ML estimates for known or invented materials:

| formula | symmetry | method | remark | result |
|---|---|---|---|---|
| 1L GeSe supported on Ga(010) | - | ML-r2SCAN+rVV10 | - | unrelaxed work of separation W_sep 1.20 J/m² |
| Os3Pt–amorphous HfO2 interface | - | ML-r2SCAN meta-GGA | a learned potential made the glass | unrelaxed work of separation 1.95 J/m² |
| tetragonal SrPr2Sc2O7 | No. 136 | ML-r2SCAN meta-GGA | without LO-TO splitting | highest-frequency Γ mode without LO–TO splitting 718 cm-1 |
| Mg2Br(OH)3 in bilayer form | - | ML-r2SCAN+rVV10 | this method failed a lab check | work of separation 0.427 J/m² |